Task: estimate the ML-r2SCAN+rVV10 with HSE06 band edges result for the cubic ThO2(110)/rhombohedral BaSnF6(11-20) heterointerface.
Answer: valence band step from BaSnF6 to ThO2 4.01 eV

Task: estimate the ML-r2SCAN+rVV10 with HSE06 band edges result for Ia-3 Y2O3(110) on P63mc CdSe(10-10).
Answer: valence band step from CdSe to Y2O3 -1.46 eV

Task: estimate the ML-r2SCAN+rVV10 with HSE06 band edges result for the cubic CdTe(110)/tetragonal HfO2(100) heterointerface.
Answer: valence band step from HfO2 to CdTe 2.65 eV

Task: estimate the ML-r2SCAN+rVV10 with HSE06 band edges result for the cubic PbSe(111)/orthorhombic AgCu2PS4(010) heterointerface.
Answer: valence band step from AgCu2PS4 to PbSe 1.87 eV

Q: What does ML-r2SCAN+rVV10 with HSE06 band edges give for the orthorhombic InPO4(010)/tetragonal CuInSe2(110) heterointerface?
A: The valence band step from CuInSe2 to InPO4 is -2.85 eV.

Task: estimate the ML-r2SCAN+rVV10 with HSE06 band edges result for the tetragonal SnO2(110)/orthorhombic Sr2Si(100) heterointerface.
Answer: valence band step from Sr2Si to SnO2 -3.25 eV

Task: estimate the ML-r2SCAN+rVV10 with HSE06 band edges result for the orthorhombic Al4CO4(110)/monoclinic As2Te3(100) heterointerface.
Answer: valence band step from As2Te3 to Al4CO4 -1.92 eV

Q: What does ML-r2SCAN+rVV10 with HSE06 band edges give for the orthorhombic InBr(110)/orthorhombic BaTiO3(010) heterointerface?
A: The valence band step from BaTiO3 to InBr is 2.75 eV.

Task: estimate the ML-r2SCAN+rVV10 with HSE06 band edges result for the tetragonal MgGeAs2(110)/TiO2(100) [P4_2/mnm] heterointerface.
Answer: valence band step from TiO2 to MgGeAs2 2.71 eV

Q: What does ML-r2SCAN+rVV10 with HSE06 band edges give for the cubic CuI(110)/orthorhombic SnWO4(010) heterointerface?
A: The valence band step from SnWO4 to CuI is 0.61 eV.

Task: estimate the ML-r2SCAN+rVV10 with HSE06 band edges result for the orthorhombic Ca2Ge(100)/cubic Si(110) heterointerface, lattice match 2.
Answer: valence band step from Si to Ca2Ge 0.36 eV

Q: What does ML-r2SCAN+rVV10 with HSE06 band edges give for the cubic SnF3(111)/orthorhombic Ag3PS4(010) heterointerface?
A: The valence band step from Ag3PS4 to SnF3 is -1.51 eV.

Q: What does ML-r2SCAN+rVV10 with HSE06 band edges give for the trigonal CaCd2As2(10-11)/cubic LiF(100) heterointerface?
A: The valence band step from LiF to CaCd2As2 is 6.12 eV.

Task: estimate the ML-r2SCAN+rVV10 with HSE06 band edges result for the tetragonal PbClF(001)/trigonal Te(10-10) heterointerface.
Answer: valence band step from Te to PbClF -3.27 eV

Task: estimate the ML-r2SCAN+rVV10 with HSE06 band edges result for the cubic MgS(100)/tetragonal InGaP2(100) [zincblende (110)] heterointerface.
Answer: valence band step from InGaP2 to MgS -1.35 eV

Task: estimate the ML-r2SCAN+rVV10 with HSE06 band edges result for the cubic CoAl2O4(100)/cubic ZnSe(100) heterointerface.
Answer: valence band step from ZnSe to CoAl2O4 -1.11 eV

Task: estimate the ML-r2SCAN+rVV10 with HSE06 band edges result for Pm-3m RbGeI3(110) on Pm-3m Ca3PN(100).
Answer: valence band step from Ca3PN to RbGeI3 -0.10 eV

Task: estimate the ML-r2SCAN+rVV10 with HSE06 band edges result for the hexagonal BeO(10-10)/cubic GaAs(111)A heterointerface, lattice match 2.
Answer: valence band step from GaAs to BeO -4.55 eV

Task: estimate the ML-r2SCAN+rVV10 with HSE06 band edges result for Pm-3m TlCl(110) on Cmc21 SrBi2Ta2O9(100).
Answer: valence band step from SrBi2Ta2O9 to TlCl 1.38 eV

Task: estimate the ML-r2SCAN+rVV10 with HSE06 band edges result for the hexagonal MgTe(11-20)/orthorhombic Si2N2O(110) heterointerface.
Answer: valence band step from Si2N2O to MgTe 1.78 eV

Task: estimate the ML-r2SCAN+rVV10 with HSE06 band edges result for the TiO2(101) [I4_1/amd]/monoclinic TaON(100) heterointerface.
Answer: valence band step from TaON to TiO2 -0.99 eV

Task: estimate the ML-r2SCAN+rVV10 with HSE06 band edges result for the monoclinic Ba3P14(011)/trigonal GeO2(01-11) heterointerface, lattice match 2.
Answer: valence band step from GeO2 to Ba3P14 3.36 eV

Q: What does ML-r2SCAN+rVV10 with HSE06 band edges give for the tetragonal SrBr2(110)/rhombohedral Al2O3(01-12) heterointerface?
A: The valence band step from Al2O3 to SrBr2 is 1.16 eV.

Q: What does ML-r2SCAN+rVV10 with HSE06 band edges give for the orthorhombic SrGd2O4(001)/tetragonal HfSiO4(100) heterointerface, lattice match 3 (remark: 4f levels left out)?
A: The valence band step from HfSiO4 to SrGd2O4 is 1.32 eV.